ML-r²SCAN+rVV10 gives a-Li0.62W0.27Si0.11O1.34 (remark: a learned potential made the glass) a density ρ of 4.42 g cm⁻³.
ML-r²SCAN+rVV10 predicts that a-Hf0.76Y0.17Si0.07O1.92 (remark: a learned potential made the glass) has a density ρ of 8.34 g cm⁻³.
ML-r²SCAN+rVV10 gives a-Ga0.57K0.37Ge0.06O1.16 (remark: a learned potential made the glass) a density ρ of 3.96 g cm⁻³.
ML-r²SCAN+rVV10 predicts that a-Te0.48Ge0.45Sn0.07 (remark: a learned potential made the glass) has a density ρ of 5.61 g cm⁻³.
ML-r²SCAN+rVV10 gives a-Ga0.51Zn0.49O1.25 (remark: a learned potential made the glass) a density ρ of 5.30 g cm⁻³.
ML-r²SCAN+rVV10 gives a-Hf0.6Ta0.31Zr0.09O2.15 (remark: a learned potential made the glass) a density ρ of 8.66 g cm⁻³.
ML-r2SCAN gives Fe0.81Mo0.11B0.08 metallic glass (remark: a learned potential made the glass) a density ρ of 7.90 g cm⁻³.
ML-r²SCAN+rVV10 gives a-Zn0.37Hf0.33Si0.17P0.13O1.7 (remark: a learned potential made the glass) a density ρ of 5.89 g cm⁻³.